Surrogate-model predictions

compound	method	work of separation [J/m²]
P63/mmc Zr(10-11) on I4/mcm Ta5Si3(110)	estimated r²SCAN+rVV10	4.03